Output of a DFT surrogate for known or invented materials:

glassy Si33.3La5.6B1.2O26.4N33.6 by ML-r2SCAN meta-GGA (remark: a learned potential made the glass) → static relative permittivity 9.5
amorphous Si49Mg28P23 oxide by ML-r2SCAN meta-GGA (remark: a learned potential made the glass) → static relative permittivity 5.18
amorphous Si79Sc18Zr3 oxynitride with 23% N by ML-r2SCAN meta-GGA (remark: a learned potential made the glass) → static relative permittivity 7.22
glassy Hf20.5Y19.7O38.9N21 by ML-r2SCAN meta-GGA (remark: a learned potential made the glass) → static relative permittivity 21.6
amorphous Ni78W22 oxynitride with 50% N by ML-r2SCAN meta-GGA (remark: a learned potential made the glass) → static relative permittivity 15.7
glassy silver-tin-germanium-antimony (44 at.% Ag, 5 at.% Sn, 13 at.% Ge and 38 at.% Sb) by ML-r2SCAN meta-GGA (remark: a learned potential made the glass) → static relative permittivity 29.6
glassy Hf-La-Ti-O (cation ratio Hf:La:Ti = 65:27:8) by ML-r2SCAN meta-GGA (remark: a learned potential made the glass) → static relative permittivity 21.2
glassy (Ta0.74Nb0.26)2O5 by ML-r2SCAN meta-GGA (remark: a learned potential made the glass) → static relative permittivity 20.5
glassy Si-Al-Hf-O (cation ratio Si:Al:Hf = 44:30:26) by ML-r2SCAN meta-GGA (remark: a learned potential made the glass) → static relative permittivity 7.8
glassy Zr-Bi-Al-O (cation ratio Zr:Bi:Al = 41:36:23) by ML-r2SCAN meta-GGA (remark: a learned potential made the glass) → static relative permittivity 21.5
glassy Al40.5Sc5O27.3N27.3 by ML-r2SCAN meta-GGA (remark: a learned potential made the glass) → static relative permittivity 10.7
glassy germanium-selenium-sulfur (17 at.% Ge, 61 at.% Se and 22 at.% S) by ML-r2SCAN meta-GGA (remark: a learned potential made the glass) → static relative permittivity 6.87
amorphous Ga34As17Se49 by ML-r2SCAN meta-GGA (remark: a learned potential made the glass) → static relative permittivity 12.1
glassy silicon-tellurium-sulfur (31 at.% Si, 44 at.% Te and 25 at.% S) by ML-r2SCAN meta-GGA (remark: a learned potential made the glass) → static relative permittivity 8.2
amorphous B42Fe34Ca13Al11 oxide by ML-r2SCAN meta-GGA (remark: a learned potential made the glass) → static relative permittivity 8.5
amorphous Si28Se72 by ML-r2SCAN meta-GGA (remark: a learned potential made the glass) → static relative permittivity 5.84
glassy bismuth-arsenic-selenium (17 at.% Bi, 10 at.% As and 73 at.% Se) by ML-r2SCAN meta-GGA (remark: a learned potential made the glass) → static relative permittivity 17.0
amorphous In70Sn17Si7Mg6 oxide by ML-r2SCAN meta-GGA (remark: a learned potential made the glass) → static relative permittivity 14.9
glassy P-La-Ta-Ca-O (cation ratio P:La:Ta:Ca = 41:30:21:8) by ML-r2SCAN meta-GGA (remark: a learned potential made the glass) → static relative permittivity 12.5
glassy W/Al-doped SiO2 (16 cation % W and 5 cation % Al) by ML-r2SCAN meta-GGA (remark: a learned potential made the glass) → static relative permittivity 4.61
glassy IGZO (Ga:In:Zn = 77:17:6) by ML-r2SCAN meta-GGA (remark: a learned potential made the glass) → static relative permittivity 12.2
amorphous Zr97Al3 oxide by ML-r2SCAN meta-GGA (remark: a learned potential made the glass) → static relative permittivity 23.8
amorphous Sn73W18Zn9 oxide by ML-r2SCAN meta-GGA (remark: a learned potential made the glass) → static relative permittivity 14.6
glassy Hf-W-O (cation ratio Hf:W = 65:35) by ML-r2SCAN meta-GGA (remark: a learned potential made the glass) → static relative permittivity 14.7
glassy In-Ge-Si-Sn-O (cation ratio In:Ge:Si:Sn = 42:36:12:10) by ML-r2SCAN meta-GGA (remark: a learned potential made the glass) → static relative permittivity 11.3
glassy Zr-La-Nb-O (cation ratio Zr:La:Nb = 49:37:14) by ML-r2SCAN meta-GGA (remark: a learned potential made the glass) → static relative permittivity 24.3
amorphous Na48Si32Al20 oxide by ML-r2SCAN meta-GGA (remark: a learned potential made the glass) → static relative permittivity 6.39
glassy Ge-Zr-Hf-Bi-O (cation ratio Ge:Zr:Hf:Bi = 59:29:7:5) by ML-r2SCAN meta-GGA (remark: a learned potential made the glass) → static relative permittivity 11.7
glassy Si30.4Al8.1O38.8N22.8 by ML-r2SCAN meta-GGA (remark: a learned potential made the glass) → static relative permittivity 6.37
glassy Pb-doped SiO2 (23 cation % Pb) by ML-r2SCAN meta-GGA (remark: a learned potential made the glass) → static relative permittivity 6.64
amorphous Si36H64 at 2.048 g/cm³ by ML-r2SCAN meta-GGA (remark: a learned potential made the glass) → static relative permittivity 8.6
glassy (Hf0.72Ge0.28)O2 by ML-r2SCAN meta-GGA (remark: a learned potential made the glass) → static relative permittivity 15.3